crystal & symmetry & case & theory & remark & result \\
\hline
(10-14)-oriented CoHg2F9 surface & R-3m & - & ML-r2SCAN meta-GGA & - & WF 7.14 eV \\
MgCd7Te8 & F-43m & Co incorporated on the Cd sublattice (CoCd) & ML-r²SCAN+rVV10 with HSE06 band edges & further charges may be stable & trap level Et − Ev (+/0) 0.01 eV \\
Nd2Lu2Fe5B10 & Ibam & - & ML-r2SCAN meta-GGA & - & enthalpy of formation -0.47 eV atom⁻¹ \\
CuSb & P6_3/mmc & - & ML-r2SCAN meta-GGA & - & bulk resistivity at room temperature 11.5 micro-ohm cm \\
film of trigonal MgI2(0001) on cubic antiperovskite Ca3PN(110) & - & - & ML-r²SCAN+rVV10 & this method failed a lab check & interfacial work of separation 0.27 J m-2 \\
monoclinic ScNbO4(11-1)/tetragonal Ba3SiO5(001) stack & - & - & ML-r²SCAN+rVV10 with HSE06 band edges & - & valence band offset (ScNbO4 relative to Ba3SiO5) -2.22 eV \\
BaRePb4O11 & Pna21 & - & ML-r²SCAN+U & - & bulk elastic modulus 87 GPa \\
MgSe/InP on InAs(110) & - & - & ML-HSE06+SOC & this method failed a lab check & conduction band offset (InP relative to MgSe) -0.94 eV \\
Ca2TiO4 & I4/mmm & - & ML-HSE06+D3 & - & enthalpy of formation -3.27 eV atom⁻¹ \\
Ni3InSnSe2 & R-3m & - & ML-r²SCAN+rVV10 & - & enthalpy of formation -0.33 eV atom⁻¹ \\
HfH2 on AlAs(110) & - & - & ML-r2SCAN meta-GGA & - & interface energy 1.10 J m-2 \\
melt-quenched amorphous Ge–In–O (25.5 at.% Ge, 9.4 at.% In and 65.1 at.% O) & - & - & ML-r²SCAN with HSE06's shift & a learned potential made the glass; this method failed a lab check & predicted Tauc gap energy ET 3.46 eV \\
KCuPtS3 & P6_3/mcm & - & ML-r²SCAN, quasi-harmonic to first order & - & average linear CTE at 300 K (r2SCAN) 14.5 ×10⁻⁶ K⁻¹ \\
C6H8N4 & Pna2_1 & N on the C site (NC), growth conditions giving the lowest defect formation energy & ML-r²SCAN with HSE06 band edges & further charges may be stable & defect formation energy with EF halfway between the VBM and CBM 1.44 eV \\
Mg2CdHgTe2S2 & P-1 & - & ML-HSE06 hybrid DFT & - & predicted band gap Eg 1.79 eV \\
MgScZrN3 & Cmcm & - & ML-r2SCAN meta-GGA & - & shear modulus of elasticity 122 GPa \\
InSe(0001) [P-6m2]/cubic C(111) stack & - & - & ML-r²SCAN+rVV10 with HSE06 band edges & - & valence band offset (InSe relative to C) 1.23 eV \\
K7RbBa4Hg4As8 & P1 & - & ML-r²SCAN+rVV10 & - & mh* 1.62 mₑ \\
film of monoclinic Ga2O3(100) on rhombohedral KLaO2(0001) & - & - & ML-r²SCAN+rVV10 & this method failed a lab check & interfacial work of separation 0.28 J m-2 \\
Y5Sn3 on Si(001), with segregated Be & - & - & ML-r²SCAN with HSE06 band edges & this method failed a lab check & ΦBn 0.21 eV \\
melt-quenched amorphous AgSnSe (atomic ratio Ag:Sn:Se = 36:17:47) & - & - & ML-r2SCAN meta-GGA & a learned potential made the glass & εs 21.8 \\
Mo & - & dilute Sc impurity & ML-r2SCAN meta-GGA & - & impurity solution energy relative to its pure element -0.13 eV \\
BaSn(OH)6 & P2_1/c & at 300 kelvin & ML-r2SCAN meta-GGA & - & lattice thermal conductivity without isotope scattering 2.19 W m-1 K-1 \\
(010)-oriented Mg7NiIn8F40 surface & P-1 & - & ML-r²SCAN+rVV10 & - & ionization potential 7.94 eV \\